# Values estimated by a neural network for materials that may not exist (not first-principles results)

a-La0.62Al0.38O1.21N0.2 / ML-r2SCAN+rVV10 (remark: a learned potential made the glass) / dens. 5.36 g/cm^3